Approximate values from a learned model

Ga6GdO36Y17 (P1)
functional: ML-r²SCAN
electron effective mass: 0.52 m_0

Ag2AsHO4 (I4_122)
functional: ML-r²SCAN
electron effective mass: 0.40 m_0

Cd2K2Mg7Na2O17 (R-3m)
functional: ML-r²SCAN
electron effective mass: 1.38 m_0

MgNi3O4 (R3)
functional: ML-r²SCAN
electron effective mass: 3.7 m_0

Cd9Cs4Hg3KNa3S16 (Pcca)
functional: ML-r²SCAN
electron effective mass: 0.30 m_0

C19H12O2Se (P-1)
functional: ML-r2SCAN+rVV10
electron effective mass: 5.6 m_0

Mn2O4SeSr2 (Pnma)
functional: ML-r²SCAN
electron effective mass: 2.60 m_0

Ac2K3S6Y (C2)
functional: ML-r2SCAN+rVV10
electron effective mass: 0.67 m_0

As4Cs3In2Rb3 (R3)
functional: ML-r2SCAN+rVV10
electron effective mass: 0.213 m_0

silver tungsten oxide (P2/m)
functional: ML-r²SCAN
electron effective mass: 0.89 m_0

barium metaniobate (P-31m)
functional: ML-HSE06 with spin-orbit coupling where it matters, over all directions
electron effective mass: 2.8 m_0

Cl8Cs6Sr (Fm-3m)
functional: ML-r2SCAN+rVV10
electron effective mass: 0.45 m_0

Bi6K2Na12Sb2Zn5 (P-1)
functional: ML-r2SCAN+rVV10
electron effective mass: 0.150 m_0

MgZnB2O4F2 (Pca21)
functional: ML-r²SCAN
electron effective mass: 0.56 m_0

Br2ClMnRb (R-3m)
functional: ML-r2SCAN+U+rVV10
electron effective mass: 2.8 m_0

Tl2TcBr4F2 (P32)
functional: ML-r2SCAN+rVV10
electron effective mass: 9.9 m_0

BrCl11MnTi3Zn (Cm)
functional: ML-r2SCAN+U+rVV10
electron effective mass: 10.1 m_0

Br4C6O2Rb (P2_12_12_1)
functional: ML-r²SCAN
electron effective mass: 6.3 m_0

BO3S3Sm3 (P-1)
functional: ML-r²SCAN
electron effective mass: 0.68 m_0

Ga2LaN12Rb6Re3 (P2_1)
functional: ML-r²SCAN
electron effective mass: 1.99 m_0

Be8MgP6 (P2_1/m)
functional: ML-r²SCAN
electron effective mass: 0.37 m_0

H11MoO2STe14 (P-1)
functional: ML-r2SCAN+rVV10
electron effective mass: 0.86 m_0

As2CsS3 (Pmmn)
functional: ML-r2SCAN+rVV10
electron effective mass: 0.93 m_0

O24P3Rb10Ta3Th2 (Imm2)
functional: ML-r²SCAN
electron effective mass: 1.63 m_0